Mn4InAlC2 (P-6m2) was studied in ML-DFT (r2SCAN), where its C11 equals 272 GPa. Within ML-DFT (r2SCAN), the osmium chromium antimonide Os₂CrSb (No. 225) is found to have a C11 of 348 GPa. Within ML-DFT (r2SCAN), Np₁₃Pt₂ intermetallic (No. 2) is found to have a C11 of 157 GPa. VCu₂Zn₃ intermetallic (No. 123) was studied in ML-DFT (r2SCAN), where its C11 equals 206 GPa. Mo₂O₉SSr (No. 2) was studied in ML-DFT (r2SCAN), where its C11 equals 127 GPa. Within ML-DFT (r2SCAN), TbSn₄Sc₈ intermetallic (No. 1) is found to have a C11 of 133 GPa. MgAl2CdGa2O8 (Fd-3m) was studied in ML-DFT (r2SCAN), where its C11 equals 294 GPa. Within ML-DFT (r2SCAN), ordered LaMg₁.₆Zn₂.₄Ga (No. 191) is found to have a C11 of 122 GPa. the bismuth ruthenium osmium arsenide BiRuOsAs₂ (No. 119) was studied in ML-DFT (r2SCAN), where its C11 equals 212 GPa. Within ML-r²SCAN+rVV10, the manganese tin indium sulfide MnSnInS₃ (No. 63) is found to have a C11 of 75 GPa. Within ML-DFT (r2SCAN), TlFeO2 (P21) is found to have a C11 of 65 GPa. Within ML-DFT (r2SCAN), the scandium manganese tin boride Sc₃Mn₄Sn₂B₂ (No. 71) is found to have a C11 of 168 GPa.